Compound  Symmetry  Theory  Transverse contraction ratio
In$_2$Pt$_2$Y$_3$  C2/m  ML-r2SCAN  0.315
SnCaBa$_2$Se$_4$  P2/m  ML-r2SCAN+rVV10  0.265
Au$_6$Ru$_2$HgZr$_9$  C2/m  ML-r2SCAN  0.363
Pt2CuGaS4  I-4  ML-r2SCAN  0.375
AlSi$_2$  P$\bar{3}$m1  ML-r2SCAN  0.270
V$_3$Ta  P$\bar{6}$m2  ML-r2SCAN  0.368
Sn$_2$Zn$_2$Tb$_3$  Immm  ML-r2SCAN  0.235
HfPtCuSi2  I-4m2  ML-r2SCAN  0.320
Sc$_3$Ge$_3$O$_{10}$Cl  P2$_1$/c  ML-r2SCAN  0.304
Sc$_4$TeZnGa$_2$  R$\bar{3}$m  ML-r2SCAN  0.285
Ni$_6$TiGe$_2$  P4/mmm  ML-r2SCAN  0.350
Na$_2$MoO$_6$Pb  P2$_1$/c  ML-r2SCAN  0.302
RhAuSeO$_6$  P$\bar{3}$1c  ML-r2SCAN  0.366
Dy$_6$Sc$_4$Zn$_{23}$Sb$_2$Au$_4$  P3m1  ML-r2SCAN  0.272
Cd$_{10}$Ca$_2$Ba$_3$P$_{10}$O$_{40}$  Imma  ML-r2SCAN  0.326
Cr$_4$V$_3$AsO$_{16}$  Pnma  ML-r2SCAN+rVV10  0.273
La6Y4Sn2Ge3S20  Cmc21  ML-r2SCAN  0.288
Ni$_2$CuY  P4/mmm  ML-r2SCAN  0.336
Zn$_5$OF$_{11}$  P1  ML-r2SCAN+U  0.343
BaCsAs  P$\bar{6}$2m  ML-r2SCAN+rVV10  0.297
Li$_6$Y$_3$Cu$_8$AsPd$_4$  Fm$\bar{3}$m  ML-r2SCAN  0.337
Sn$_4$V$_3$Ca  Fmmm  ML-r2SCAN  0.214
PdIr$_2$Ca$_3$Y$_2$La  Amm2  ML-r2SCAN  0.327
Sc6PtSn2  P-62m  ML-r2SCAN  0.291